Approximate values from a learned model (not calculations).

Q: What does ML-r2SCAN+D3 give for amorphous gallium-arsenic-selenium-sulfur (6 at.% Ga, 23 at.% As, 64 at.% Se and 7 at.% S) (remark: a learned potential made the glass)?
A: The E_form is -0.1 eV/atom.

Q: What does ML-r2SCAN+D3 give for amorphous germanium-antimony-tellurium-selenium (15 at.% Ge, 25 at.% Sb, 35 at.% Te and 25 at.% Se) (remark: a learned potential made the glass)?
A: The E_form is -0.1 eV/atom.

Q: What does ML-r2SCAN+D3 give for amorphous As16Se84 (remark: a learned potential made the glass)?
A: The E_form is 0.1 eV/atom.

Task: estimate the ML-r2SCAN meta-GGA result for amorphous Si23.9Ti7.7Sr5.2O52.4N10.7 (remark: a learned potential made the glass).
Answer: E_form -2.7 eV/atom

Task: estimate the ML-r2SCAN+D3 result for amorphous silicon-antimony-tellurium-selenium (27 at.% Si, 8 at.% Sb, 13 at.% Te and 52 at.% Se) (remark: a learned potential made the glass).
Answer: E_form -0.3 eV/atom

Task: estimate the ML-r2SCAN+D3 result for amorphous germanium-arsenic-selenium (34 at.% Ge, 14 at.% As and 52 at.% Se) (remark: a learned potential made the glass).
Answer: E_form -0.1 eV/atom

Task: estimate the ML-r2SCAN+D3 result for amorphous silicon-antimony-selenium-sulfur (8 at.% Si, 30 at.% Sb, 44 at.% Se and 18 at.% S) (remark: a learned potential made the glass).
Answer: E_form -0.3 eV/atom

Task: estimate the ML-r2SCAN meta-GGA result for amorphous Te26.7Al8O65.3 (remark: a learned potential made the glass).
Answer: E_form -1.8 eV/atom